Estimates for ideal, clean interfaces

Within ML-predicted r²SCAN+rVV10, bcc vanadium(110)/fcc thorium(111) is found to have an ideal work of separation of 3.1 J/m². Within ML-predicted r²SCAN+rVV10, rhombohedral RbErO2(0001)/hexagonal scandium oxysulfide (0001) is found to have an ideal work of separation of 0.3 J/m². Within ML-predicted r²SCAN+rVV10, hexagonal titanium diboride (10-11)/trigonal SrMg2N2(0001) (remark: this method failed a lab check: work of separation) is found to have an ideal work of separation of 1.3 J/m². Within ML-predicted r²SCAN+rVV10, hexagonal tantalum diboride (10-12)/rhombohedral bismuth telluride (0001) (remark: this method failed a lab check: work of separation) is found to have an ideal work of separation of 1.6 J/m². a tin(100)/vanadium disilicide (0001) (C40 structure) stack was studied in ML-predicted r²SCAN+rVV10 (remark: this method has passed no lab check, and failed one on pairs that react), where its ideal work of separation equals 1.7 J/m². cubic YPd3(110)/rhombohedral Ba2BiSbO6(01-12) was studied in ML-predicted r²SCAN+rVV10 (remark: this method failed a lab check: work of separation), where its ideal work of separation equals 1.7 J/m². monoclinic Co2Al9(001)/rhombohedral LiRhO2(10-14) was studied in ML-predicted r²SCAN+rVV10 (remark: this method failed a lab check: work of separation), where its ideal work of separation equals 3.8 J/m². Within ML-predicted r²SCAN+rVV10, I4/mcm Hf2Si(211) on P-62m NaO(10-10) (remark: this method failed a lab check: work of separation) is found to have an ideal work of separation of 3.3 J/m². Within ML-predicted r²SCAN+rVV10, cubic indium antimonide (111)A/cubic sodium sulfide (111) is found to have an ideal work of separation of 0.7 J/m². Within ML-predicted r²SCAN+rVV10, trigonal tantalum hemicarbide (0001)/cubic rubidium iodide (110) (remark: this method failed a lab check: work of separation) is found to have an ideal work of separation of 0.5 J/m². α-Pt2Si(100)/tetragonal niobium phosphide (001) was studied in ML-predicted r²SCAN+rVV10, where its ideal work of separation equals 3.9 J/m². Within ML-predicted r²SCAN+rVV10, orthorhombic AuSn4(001)/orthorhombic indium vanadate (010) (remark: this method failed a lab check: work of separation) is found to have an ideal work of separation of 1 J/m².